Surrogate-model predictions

- Nb2AlC (0001) [P63/mmc] on SrTa4O11 (11-20) [P6322]: ML-r2SCAN+rVV10 (remark: this method failed a lab check: work of separation) work of separation 2.18 J/m²
- TmOI (001) [P4/nmm] on CaTiO3 (010) [Pnma]: ML-r2SCAN+rVV10 work of separation 0.45 J/m²
- Pd4S (110) [P-421c] on MoO2 (100) [P42/mnm]: ML-r2SCAN+rVV10 work of separation 1.41 J/m²
- Fd-3m YPt2(110) on P-43m Cu3TaSe4(100): ML-r2SCAN+rVV10 (remark: this method failed a lab check: work of separation) work of separation 1.36 J/m²
- Pm-3m PrCd(111) on Cmcm BaPd(010): ML-r2SCAN+rVV10 work of separation 1.25 J/m²
- F-43m ErAuSn(110) on I-42d CdGeAs2(110): ML-r2SCAN+rVV10 work of separation 1.64 J/m²
- B-ended NbB2 (0001)–Ba (110) interface: ML-r2SCAN+rVV10 (remark: this method has passed no lab check, and failed one on pairs that react) work of separation 2.76 J/m²
- NbGa3 (001) [I4/mmm] on KDyS2 (10-14) [R-3m]: ML-r2SCAN+rVV10 (remark: this method failed a lab check: work of separation) work of separation 0.94 J/m²